Surrogate-model predictions

ML-predicted HSE06 predicts that the -2 state of the Sb_Si-V_Si pair in silicon has a migration barrier of 1.36 eV.